Learned estimates of DFT results for real and hypothetical materials (not calculations).

glassy YSiH (atomic ratio Y:Si:H = 64:11:25, mass density 2.470 g cm⁻³)
functional: ML-r2SCAN+rVV10
remark: a learned potential made the glass
formation energy E_f: -0.33 eV/atom